In place of calculations or measurements, all entries below give a machine-learned model's estimate of what the named method would yield. Some random noise has been added.

With surrogate HSE, the sequential binding energy (energy with which the preformed neutral cluster holds one further neutral interstitial) for one platinum atom in an interstitial position attached to the vacancy-dopant cluster BeV in silicon-I is 4.8 eV.
Surrogate r²SCAN relaxed film-substrate work of separation for a layer of chromium(110) on a substrate of rock salt-type potassium chloride (110) with 1.0e15 atoms/cm² of chlorine sandwiched between them (remark: not checked against measurements): 0.12 J m-2.
Result for a vacancy–Au defect pair (V_{Al}–Au_{i}) in AlN (aluminium nitride), surrogate HSE level, binding energy Eb (neutral defects, positive means attraction): 7.1 eV.
We report the surrogate HSE binding energy (positive if they attract) (between neutral defects) for Fe on B's site next to interstitial Al in h-BN (P63/mmc) as about 5.4 eV.
According to surrogate HSE, the total binding energy (neutral cluster relative to all its separate neutral parts, positive if bound) for a complex of one vacancy and one Se and one Be on adjoining lattice sites in diamond cubic Si equals about 4.2 eV.
